Machine-learning estimates for possibly hypothetical materials

| formula | space group | system | functional | remark | result |
|---|---|---|---|---|---|
| GaPrO3 | No. 221 | - | ML-r2SCAN | - | hole mass 1.4 m_e |
| monolayer SnSe supported on TiS2 | - | - | ML-r2SCAN+rVV10 | - | unrelaxed work of separation 0.4 J/m² |
| BeGeAs2 | No. 33 | temperature: 300 K | ML-r2SCAN | - | isotopically pure lattice thermal conductivity 42 W/(m K) |
| (010) ordered GdI0.5Cl2.5 surface | No. 38 | - | ML-r2SCAN+rVV10 | - | surface energy 0.1 J/m2 |
| (10-15) BeZn3Pd2 surface | No. 194 | - | ML-PBEsol | - | surface energy 1.5 J/m2 |
| Ir3Sr2O8 | No. 166 | - | ML-r2SCAN | - | phonon-limited resistivity at 300 K 87 μΩ cm |
| ordered Zr0.5Hf1.5Se3 | No. 148 | - | ML-HSE06 | - | predicted band gap 0.0 eV |
| CdAg2GeTe2Se2 | No. 5 | Mn incorporated on the Ge sublattice (MnGe), in the growth environment that most promotes this defect | ML-r2SCAN+rVV10 with HSE06 band edges | further charges may be stable | formation energy with Fermi level in mid gap 1.0 eV |
| CrK2O3 | No. 15 | - | ML-r2SCAN+U | - | hole mass 11 m_e |
| Y5ZrN4 | C2/m | - | ML-r2SCAN | - | phonon-limited resistivity at 300 K 55 μΩ cm |
| monolayer BiOCl supported on Cu(111) | - | - | ML-r2SCAN+rVV10 with HSE06 band edges | this method failed a lab check | electron barrier -0.2 eV |
| CuRhBa2 | No. 160 | - | ML-r2SCAN+rVV10 | - | formation energy -0.2 eV/atom |
| trigonal MgI2(0001)/tetragonal BaTiO3(110) interface | - | - | ML-r2SCAN+rVV10 with HSE06 band edges | - | valence offset (film less substrate) 0.2 eV |
| Na2K4Si6O15 | No. 15 | - | ML-r2SCAN+U | - | shear modulus 26 GPa |
| GaAs/In0.375Ga0.625As0.8125Sb0.1875 on InP(001) | - | - | ML-HSE06 + spin-orbit coupling | this method failed a lab check | electron barrier from the first layer into the second -0.2 eV |
| Fe3BiO6 | I41/acd | O migration by the interstitial mechanism, path: the easiest | ML-r2SCAN on a learned potential's paths | - | migration barrier 1.2 eV |